Surrogate-model predictions

| Formula | Theory | Remark | Work of separation (WoS) [J/m^2] |
|---|---|---|---|
| Hf3Ge2(100) [P4/mbm] with an YZn(100) [Pm-3m] overlayer | estimated r2SCAN+rVV10 | - | 3.3 |
| Y6WO12(01-12) [R-3] with a BeO(11-20) [P63mc] overlayer | estimated r2SCAN+rVV10 | - | 0.9 |
| Si(110) [Fd-3m] with a LaRh2(111) [Fd-3m] overlayer | estimated r2SCAN+rVV10 | this method failed a lab check: work of separation | 2.9 |
| I4/mmm Mn3Ga(001) on P63/mmc Nb2AlC(0001) | estimated r2SCAN+rVV10 | - | 4.3 |
| Cs(110) [Im-3m] with a TiSi(110) [Pnma] overlayer | estimated r2SCAN+rVV10 | - | 0.9 |
| CoSn(10-10) [P6/mmm] with a ZrNi3(10-11) [P63/mmc] overlayer | estimated r2SCAN+rVV10 | - | 4.2 |
| Fm-3m ScB12(111) on Pmmn Cu3Al(100) | estimated r2SCAN+rVV10 | - | 4.1 |
| P63/mmc LaSeF(10-10) on Fm-3m RbI(100) | estimated r2SCAN+rVV10 | - | 0.2 |
| AuSn4(110) [Ccce] with a Cu(100) [Fm-3m] overlayer | estimated r2SCAN+rVV10 | - | 2.2 |
| Cs2SnCl6(100) [Fm-3m] with a Pt(100) [Fm-3m] overlayer | estimated r2SCAN+rVV10 | this method failed a lab check: work of separation | 0.4 |
| Fm-3m Ir(100) on Cmcm InPO4(001) | estimated r2SCAN+rVV10 | this method failed a lab check: work of separation | 1.6 |
| PrPt2(100) [Fd-3m] with an YZn(100) [Pm-3m] overlayer | estimated r2SCAN+rVV10 | - | 3.4 |
| CaMg2As2(10-11) [P-3m1] with a Ni3B(001) [Pnma] overlayer | estimated r2SCAN+rVV10 | this method failed a lab check: work of separation | 2 |
| P63/mmc Ho(10-10) on Fd-3m HfW2(111) | estimated r2SCAN+rVV10 | - | 4 |
| TlBiS2(01-12) [R-3m] with a Hf(10-11) [P63/mmc] overlayer | estimated r2SCAN+rVV10 | this method failed a lab check: work of separation | 2.5 |
| HfO2(010) [Pbca] with a Ni3B(011) [Pnma] overlayer | estimated r2SCAN+rVV10 | this method failed a lab check: work of separation | 2 |